Estimated by a model fitted to DFT

Formula; Method; Remark; Ideal work of separation [J/m²]
YZn(111) (Pm-3m)/PtIn₂(111) (Fm-3m) interface; ML-estimated r2SCAN+rVV10; -; 2.3
Pt₃Ge(211) (I4/mcm)/PbO(100) (Pbcm) interface; ML-estimated r2SCAN+rVV10; this method failed a lab check: work of separation; 0.76
Fm-3m Pd(100) on Cmc21 Gd3GaO6(110); ML-estimated r2SCAN+rVV10; this method failed a lab check: work of separation; 1.6
Ta₂GaC(0001) (P6₃/mmc)/SrCN₂(11-20) (R-3m) interface; ML-estimated r2SCAN+rVV10; this method failed a lab check: work of separation; 1.19
P63/mmc Ru(0001) on Pnma PtSi(100); ML-estimated r2SCAN+rVV10; -; 4.06
Pmmn Cu3Sn(021) on I4/mcm CoSn2(100); ML-estimated r2SCAN+rVV10; -; 1.56
Sc₂O₂S(0001) (P6₃/mmc)/CsPbBr₃(100) (Pm-3m) interface; ML-estimated r2SCAN+rVV10; -; 0.33
LuMg(110) (Pm-3m)/Nd(0001) (P6₃/mmc) interface; ML-estimated r2SCAN+rVV10; -; 1.89
Fd-3m Ca2Ta2O7(110) on Fm-3m LiI(110); ML-estimated r2SCAN+rVV10; -; 0.46
YPd₃(110) (Pm-3m)/Ir(110) (Fm-3m) interface; ML-estimated r2SCAN+rVV10; -; 3.86
interface between V(110) and rhenium trioxide-type ReO₃(110); ML-estimated r2SCAN+rVV10; this method has passed no lab check, and failed one on pairs that react; 3.84
HfO₂(010) (Pbca)/InTaO₄(010) (P2/c) interface; ML-estimated r2SCAN+rVV10; -; 2.86
P-3m1 Ag2BaS2(0001) on Pnma Sb2S3(100); ML-estimated r2SCAN+rVV10; -; 0.39
ZrSiS(001) (P4/nmm)/Be(10-10) (P6₃/mmc) interface; ML-estimated r2SCAN+rVV10; -; 1.12
NbRh₃(110) (Pm-3m)/Ta₄AlC₃(0001) (P6₃/mmc) interface; ML-estimated r2SCAN+rVV10; -; 5.47
Mo₃B₂(110) (P4/mbm)/WC(10-10) (P-6m2) interface; ML-estimated r2SCAN+rVV10; -; 5.5
Ir₂Si(001) (Pnma)/ThRh₃(100) (Pm-3m) interface; ML-estimated r2SCAN+rVV10; -; 4.45
ScAlO₃(001) (Pnma)/Cu₂GeS₃(010) (Cc) interface; ML-estimated r2SCAN+rVV10; -; 1.39
Fm-3m Pd(111) on Fm-3m Rb2PbCl6(110); ML-estimated r2SCAN+rVV10; this method failed a lab check: work of separation; 1.25
TaN(10-10) (P-62m)/YCu₅(10-10) (P6/mmm) interface; ML-estimated r2SCAN+rVV10; -; 4.08
P4/mmm PdHg(101) on P4/nmm LaCuOS(101); ML-estimated r2SCAN+rVV10; this method failed a lab check: work of separation; 0.92
IrO₂(100) (P4₂/mnm)/Sb₂S₃(100) (Pnma) interface; ML-estimated r2SCAN+rVV10; this method failed a lab check: work of separation; 1.33
LiPb(10-11) (R-3m)/Ta₂Si(101) (I4/mcm) interface; ML-estimated r2SCAN+rVV10; -; 2.03
TaB₂(0001) (P6/mmm)/PtSi(101) (Pnma) interface; ML-estimated r2SCAN+rVV10; -; 4.27